Neither calculated nor measured, every value below is a machine-learned model's estimate of what the named method would find. Some random noise has been added.

Q: What is the ML-predicted r2SCAN interface segregation energy for interstitial Mn at the interface of CaGe on Si(001) (remark: an idealized interface)? A: -1.5 eV.
With ML-predicted r2SCAN, the dopant segregation energy (best interface site relative to the semiconductor interior, negative if the interface is preferred) for an interface between Ag (fcc) and Ge(001) containing Au at an interstitial site (remark: an idealized interface) is -2.1 eV.
For reference, the ML-predicted r2SCAN relaxed film-substrate work of separation for the Au(001)/rutile-type SnO2(100) interface after the addition of F at 12.1 atoms per nm² (remark: not checked against measurements) is 1.2 J/m2.
Applied to substitutional Mg in the interfacial region of TaS2/Si(001) (remark: an idealized interface), ML-predicted r2SCAN gives the minimum segregation energy (interface minus semiconductor interior, at the most favourable site) as about -3.07 eV.
The film-substrate work of separation (including relaxation, with the impurity remaining on the surface where it is more stable) for the Cd(0001)/β-gallia-type Al2O3(100) junction incorporating Cr at a coverage of 0.62 ML (remark: not checked against measurements), according to ML-predicted r2SCAN, is about 0.4 J/m².
When a complex of an interstitial Nb atom and a single Mo interstitial at nearest-neighbour separation in Ge (Fd-3m) is treated with ML-predicted HSE06, the pair binding energy (energy of the isolated neutral defects minus that of the neutral pair) is 1.8 eV.
For the relaxed work of separation (cost per unit area of detaching the film, with the impurity on the more favourable face) of the Ir(111)-on-V-ended VB2(0001) (aluminium diboride structure) interface carrying Cl impurities at 5.6e14 cm⁻² (remark: this method has passed no lab check, and failed one on pairs that react), ML-predicted r2SCAN+rVV10 yields 0.3 J/m².
The ML-predicted r2SCAN prediction for the work of separation (relaxed, with the impurity staying on whichever surface gives the lower energy) of Nb(110) on Ti-ended Ti2AlN(0001) (211 MAX structure) with C at a dose of 2.6e14 cm^-2 between them (remark: not checked against measurements) is 4.93 J/m2.
Density functional theory with ML-predicted r2SCAN puts the interface segregation energy for Mg at a site normally held by Si at the plane of contact between Ta and Si(001) (remark: an idealized interface) at -2.9 eV.
Q: What is the ML-predicted r2SCAN+rVV10 relaxed separation work (lower of the values for leaving the impurity on the film or on the substrate) for TiN(001)/WC-ended W2C(110) (ζ-Fe2N structure) with B at an areal density of 7.5 nm^-2 between film and substrate (remark: this method has passed no lab check, and failed one on pairs that react)? A: 2.2 J/m².
